Neural-network predictions:

With ML-r2SCAN+rVV10, we obtain for amorphous H53Al25B6Si16 at 1.916 g/cm³ (remark: a learned potential made the glass) a Young's modulus of 66 GPa.
With ML-r2SCAN+rVV10 with HSE06 band edges, we obtain for a film of Co(0001) on orthorhombic perovskite-type YAlO3(010) a ΦBn of 4.0 eV.
Calculations on a (01-11) slab of K3Sb2Br9 [P-3m1] with ML-r2SCAN+rVV10 yield a γ_surf of 0.2 J m⁻².
Calculations on Ga and Bi on each other's sites in MgGaBi [F-43m] (charge: 0) with ML-r2SCAN+rVV10 yield an antisite pair formation energy (nearby sites) of 0.5 eV.
Calculations on NiAl5Si2P8 [I-4m2] with ML-r2SCAN yield a predicted band-gap energy of 0.0 eV.
With ML-r2SCAN+rVV10, we obtain for R-3m RbTmO2(0001) covered by Fm-3m LaTe(100) (remark: this method failed a lab check) an interfacial work of separation of 0.2 J m⁻².
Calculations on Si4NbRh4Pd [Pm] with ML-r2SCAN yield a bulk modulus B0 of 216 GPa.
Calculations on S2CTe [I-42d] with ML-r2SCAN yield an isotope-pure κph at T = 300 K, averaged over directions (BTE, r2SCAN) of 1.6 W/m·K.
Calculations on K4Na4TiSiO8 [P21/c] with ML-r2SCAN yield an average electron effective mass of 0.5 m₀.
With ML-HSE06, on the structure from r2SCANh, we obtain for Cd2GeSe4 [I-4] a HSE06 electronic dielectric constant of 6.6.
With ML-r2SCAN, we obtain for B-doped Al at 650 K a grain-boundary segregation free energy ΔG_seg of -0.8 eV.
With an ML model of the study of adsorption in HSE06 (starting from r2SCAN's structures), we obtain for a (100) slab of SrPtGe3 [I4mm] a CO adsorption energy (HSE06) of -0.8 eV.
Calculations on NbV7Ag4O22 [Pm] with ML-HSE06 yield a ΔHf of -2.0 eV per atom.
With ML-r2SCAN, we obtain for MgGa6Ni2O12 [Pnma] a low-frequency dielectric constant of 12.
With ML-r2SCAN, we obtain for amorphous 66ZnO–34MgO (mol%) (remark: a learned potential made the glass) a DC dielectric constant of 11.
With ML-r2SCAN, we obtain for Ni8Zn6SnGe [C2/m] an intraband plasma frequency of 5.4 eV.